At the ML-r²SCAN+U level, the (10-2) surface of HfTi7Mn10Ge4O44 (space group P2) (from the bulk band edges) shows an ionization energy of 7.38 eV.
At the ML-DFT-r2SCAN level, the Ba–Au antisite pair in BaAu3Zn2 (space group P6/mmm, No. 191) (charge: 0) shows a formation energy of a close antisite pair of 3.27 eV.
At the ML-DFT-r2SCAN level, Ca2Ir3ZrAs4 (space group P-4m2, No. 115) shows a plasma frequency of 3.49 eV.
At the ML-DFT-r2SCAN level, In2Pt2O7 (space group Pnnm, No. 58) shows a shear modulus of elasticity of 89 GPa.
At the ML-DFT-r2SCAN level, Ti3Si2 (space group Immm, No. 71) (remark: without LO-TO splitting) shows a highest phonon wavenumber at q = 0 (without LO–TO splitting) of 438 cm^-1.
At the ML-DFT-r2SCAN level, Zn2Ag3TaO6 (space group P3, No. 143) (at 300 K) shows a lattice thermal conductivity without isotope scattering of 1.50 W m⁻¹ K⁻¹.
According to ML-r²SCAN+rVV10, NbSe2/1L-Sb2Te3 has a work of separation without relaxation of 0.31 J/m².
According to ML-DFT-r2SCAN, MgZn6Mo2W3N12 (space group C2/c, No. 15) has a shear modulus of elasticity of 117 GPa.
According to ML-r²SCAN+U and HSE06, Mg2Zn2CdNiSn3O12 (space group I-4, No. 82) has a static dielectric constant κ of 9.4.
According to ML-DFT-r2SCAN, amorphous Zr43Ti30La27 oxide (remark: a learned potential made the glass) has a static dielectric constant of 24.7.
At the ML model of a dielectric-dependent hybrid + spin-orbit coupling level, the SrSnO3/Sr0.5Ca0.5Zr0.5Hf0.5O3 interface on a (001) SrSnO3 substrate (remark: this method failed a lab check) shows a VBO (SrSnO3 − Sr0.5Ca0.5Zr0.5Hf0.5O3) of -0.13 eV.
At the ML-r²SCAN+U level, Ti2O3F2 (space group Cmmm, No. 65) (at 300 K) shows a lattice thermal conductivity without isotope scattering of 7.4 W m⁻¹ K⁻¹.